Hf<sub>2</sub>Nb<sub>9</sub>Sn<sub>4</sub>B<sub>7</sub>O<sub>41</sub> (space group P-1), calculated at 300 K
functional: ML-r²SCAN
heat-capacity-weighted anharmonic linewidth (% of frequency): 2.97

Fe2S3 (space group Pna21)
functional: ML-HSE06
normal-incidence reflectivity from ε<sub>∞</sub>: 0.250

LaSi<sub>4</sub>B<sub>4</sub> (space group P4<sub>2</sub>/nmc)
functional: ML-r²SCAN
product of electrical resistivity ρ and carrier mean free path λ: 24.8 ×10⁻¹⁶ Ω m²

NH<sub>4</sub>Nb(NH<sub>3</sub>)O(PO<sub>4</sub>) (space group P-1)
functional: ML-r2SCAN+U+rVV10 and HSE06
frequency of the most intense IR-active phonon: 3062 1/cm

Fe<sub>2</sub>SeBr<sub>2</sub> (space group Ibam)
functional: ML-r2SCAN+rVV10
net spin moment: 0.000 μB per atom

MgOs<sub>2</sub>Si<sub>2</sub> (space group I4/mmm), (101) facet
functional: ML-r²SCAN
mean of the two principal surface stresses (tension positive): 0.78 N/m

BaZn<sub>3</sub>Pd<sub>2</sub> (space group Cmcm)
functional: ML-r²SCAN
CIELAB lightness L*: 82.1

Ga<sub>7</sub>FeBi<sub>8</sub>O<sub>24</sub> (space group Pnma)
functional: ML-r2SCAN+rVV10
average volume per atom: 12.5 Å³ per atom